At the ML-HSE level, the (001) surface of monoclinic AcInF6 in C2 (from the bulk band edges) shows an ionization energy of 10.6 eV. At the ML-HSE06 with spin–orbit coupling level, the In0.375Al0.4375Ga0.1875As–CdSe0.8125Te0.1875 heterointerface on Zn0.125Cd0.875Se(001) (remark: this method failed a lab check) shows an electron barrier from the first layer into the second of -0.3 eV. According to ML-r²SCAN, MgGaGeN3 in Cc has a hole mass of 1.5 m_e. At the ML-r2SCAN+rVV10 with HSE06 band edges level, a hexagonal Sc5Si3(10-10)/orthorhombic Bi2S3(100) Schottky contact (remark: this method failed a lab check) shows an electron barrier of 0.0 eV. At the ML-r²SCAN level, Pa and In on each other's sites in InPa3N6 in Cmc21 (charge: 0) shows an energy to exchange two nearby atoms of 0.9 eV. According to ML-HSE, NaLiGdHoW4O16 in P-1 (remark: 4f levels left out) has an estimated band gap of 5.2 eV. At the ML-r²SCAN level, the (211) surface of cubic Pd2Ga3Ge in Pn-3m shows a work function of 4.5 eV. According to ML-r²SCAN, the (103) surface of Na2Y2Cd3 in I4/mmm has an adsorption energy of H by r2SCAN of -0.7 eV. At the ML-r²SCAN level, Ho/BP(001) shows an interface energy of -1.1 J/m². According to ML-HSE, SrO-SiO2-Al2O3-Y2O3 glass (molar ratio 53.3:38:6:2.7) (remark: a learned potential made the glass) has an estimated gap with tail states of 5.2 eV. At the ML-r²SCAN level, Si0.58Mg0.26Ta0.16O1.15N0.45 glass (remark: a learned potential made the glass) shows an estimated gap with tail states of 2.9 eV. According to ML-r²SCAN, tetragonal AgZn2Al2 in I4/m has an estimated band gap of 0.0 eV. According to ML-r²SCAN, the (010) surface of MgGa2GeP4 in Pmn21 has a surface energy of 0.7 J/m2. According to ML-r2SCAN+rVV10, tetragonal Ba2TeCl2 in I4/mmm has a mean electron mass of 0.6 m_e. At the ML-r²SCAN level, wurtz-stannite Li2CdGeS4 (remark: without LO-TO splitting) shows a top optical phonon of 424 cm-1. At the ML-HSE level, the (010) surface of SrMoO3 in P21/c (from the bulk band edges) shows an ionization energy of 4.1 eV. According to ML-r2SCAN+rVV10, Se55Al42Ge3 glass (remark: a learned potential made the glass) has a formation energy of -0.8 eV/atom. According to ML-r²SCAN, a neutral P vacancy defect in orthorhombic Ba2MoP3 in Cmce (in the phosphorus-rich limit) has a defect formation energy of 2.3 eV. According to ML-r2SCAN+rVV10, Nb2O5-doped SiO2 glass (4.7 mol% Nb2O5) (remark: a learned potential made the glass) has a density of 2.4 g/cm³. At the ML-r²SCAN level, the (0001) surface of trigonal Gd3V2Fe15CoGe in P3 shows a surface energy of 1.8 J/m2. At the ML-r2SCAN+rVV10 level, TiO2-TeO2 glass (36 mol% TeO2, balance TiO2) (remark: a learned potential made the glass) shows a Young's modulus of 77 GPa. At the ML-r²SCAN level, Mg2La3CrS8 in C2/c (remark: without LO-TO splitting) shows a top optical phonon of 383 cm-1. According to ML-r2SCAN and HSE06, monoclinic BaNiF5 in C2/c has a static permittivity of 7. According to ML-r2SCAN+rVV10, amorphous Y oxynitride with 65% N (remark: a learned potential made the glass) has a Young's modulus of 100 GPa.